Values estimated by a neural network (not simulated directly):

Task: estimate the ML-r²SCAN result for ScAg5 in F-43m.
Answer: permittivity at 633 nm (ε1) -9.6

Task: estimate the ML-r²SCAN result for Sc4Mn5Zn5W6 in P-62m.
Answer: permittivity at 633 nm (ε1) 1.4

Q: What does ML-r2SCAN+rVV10 give for Lu7TlGa7Ni7Hg6 in Pmma?
A: The permittivity at 633 nm (ε1) is -1.3.

Task: estimate the ML-r²SCAN result for Sc3Au7Ru2 in R-3m.
Answer: permittivity at 633 nm (ε1) -4.2

Task: estimate the ML-r²SCAN result for YFeGa in Pnma.
Answer: permittivity at 633 nm (ε1) -1.0

Task: estimate the ML-r²SCAN result for Rh5CuZn2Si2 in P4/mbm.
Answer: permittivity at 633 nm (ε1) -1.4

Task: estimate the ML-r²SCAN result for Sr<sub>6</sub>Mg<sub>9</sub>Ta<sub>5</sub>Sn<sub>4</sub>Au in P-3m1.
Answer: permittivity at 633 nm (ε1) 1.1

Task: estimate the ML-r²SCAN result for Sc<sub>5</sub>Pt<sub>4</sub>Cu in P4/mmm.
Answer: permittivity at 633 nm (ε1) -6.4

Task: estimate the ML-r²SCAN result for Mg<sub>3</sub>ZrAg<sub>2</sub>As<sub>3</sub> in P-62m.
Answer: permittivity at 633 nm (ε1) 11.7

Q: What does ML-r²SCAN give for CaCu4Pt2 in R-3m?
A: The permittivity at 633 nm (ε1) is -6.4.

Q: What does ML-r²SCAN give for Sr8Al5Zn3Ga4Ag18 in P-6?
A: The permittivity at 633 nm (ε1) is -10.9.

Task: estimate the ML-r²SCAN result for SrCu<sub>2</sub>Al<sub>2</sub> in I4/mmm.
Answer: permittivity at 633 nm (ε1) -12.9

Task: estimate the ML-r²SCAN result for TiAuPdAl in P-3m1.
Answer: permittivity at 633 nm (ε1) 7.1

Q: What does ML-r²SCAN give for MoFe<sub>2</sub> in P6<sub>3</sub>/mmc?
A: The permittivity at 633 nm (ε1) is 2.7.

Q: What does ML-r²SCAN give for VIr<sub>6</sub>Ga in P4/mmm?
A: The permittivity at 633 nm (ε1) is 1.6.

Task: estimate the ML-r²SCAN result for LuU<sub>4</sub>O<sub>4</sub>S<sub>5</sub> in P4/m.
Answer: permittivity at 633 nm (ε1) 8.0

Task: estimate the ML-r²SCAN result for RuCu<sub>5</sub>Ba<sub>6</sub> in Immm.
Answer: permittivity at 633 nm (ε1) 2.3

Q: What does ML-r²SCAN give for MgCoGe6 in P4/mmm?
A: The permittivity at 633 nm (ε1) is -4.7.

Task: estimate the ML-r²SCAN result for Hf<sub>2</sub>AuGa in P4/mmm.
Answer: permittivity at 633 nm (ε1) -3.3

Task: estimate the ML-r²SCAN result for Y2Rh5Ge4 in Fmmm.
Answer: permittivity at 633 nm (ε1) -0.4

Task: estimate the ML-r2SCAN+rVV10 result for LaSnBi<sub>2</sub> in P4/mmm.
Answer: permittivity at 633 nm (ε1) -11.7

Q: What does ML-r²SCAN give for Nb<sub>14</sub>ZnBi in Cmmm?
A: The permittivity at 633 nm (ε1) is -6.6.

Task: estimate the ML-r²SCAN result for Ca<sub>3</sub>InSi<sub>4</sub>Ag<sub>8</sub>Sn<sub>4</sub> in P-3m1.
Answer: permittivity at 633 nm (ε1) 0.9

Q: What does ML-r²SCAN give for YNb<sub>5</sub>SeS<sub>10</sub> in P2?
A: The permittivity at 633 nm (ε1) is 11.7.

Task: estimate the ML-r²SCAN result for MoRuGa in I4mm.
Answer: permittivity at 633 nm (ε1) 13.4

Q: What does ML-r²SCAN give for MnTeS in P-1?
A: The permittivity at 633 nm (ε1) is 3.1.

Task: estimate the ML-r²SCAN result for ThCu<sub>2</sub>SnGa in P4/nmm.
Answer: permittivity at 633 nm (ε1) 1.2

Task: estimate the ML-r²SCAN result for PrRu4B4 in P42/n.
Answer: permittivity at 633 nm (ε1) 11.0

Task: estimate the ML-r²SCAN result for HgNiGa<sub>6</sub> in P4/mmm.
Answer: permittivity at 633 nm (ε1) -20.4

Q: What does ML-r²SCAN give for ZrMoSn<sub>4</sub> in I4/mcm?
A: The permittivity at 633 nm (ε1) is 8.1.

Task: estimate the ML-r²SCAN result for IrNbPd<sub>2</sub> in Pmmm.
Answer: permittivity at 633 nm (ε1) 3.2

Q: What does ML-r²SCAN give for La2AgSi2 in C2/m?
A: The permittivity at 633 nm (ε1) is 6.4.